Task: estimate the ML-r2SCAN meta-GGA result for YIn3O6 (space group P2_1/m, no. 11).
Answer: Debye temperature θ_D from the average phonon frequency 620 K

Task: estimate the ML-r2SCAN meta-GGA result for BaTi4 (space group I4/mmm).
Answer: Debye temperature θ_D from the average phonon frequency 296 K

Task: estimate the ML-r2SCAN+rVV10 result for MnScInSe3 (space group P2).
Answer: Debye temperature θ_D from the average phonon frequency 255 K

Task: estimate the ML-r2SCAN meta-GGA result for K4Rb8Li3Mn4C21N24 (space group P-1, no. 2).
Answer: Debye temperature θ_D from the average phonon frequency 896 K